Learned estimates of DFT results (not first-principles results):

- single-layer MoTe2 contacted by Ta2Se: ML-r2SCAN+rVV10 with HSE06 band edges (remark: this method failed a lab check) electron barrier height 0.30 eV